Estimates from a network trained on simulations for known or invented materials (not first-principles results)

We ran ML-DFT (r2SCAN) on Al with V in solid solution (600 K) and found that its grain boundary segregation free energy is -0.22 eV.